Machine-learning estimates for possibly hypothetical materials (not simulated directly):

Compound & Space group & System & Functional & Work function [eV] \\
\hline
intermetallic Ti$_6$Ni$_5$Pt & P-1, triclinic & (010) face & ML-r2SCAN & 4.13 \\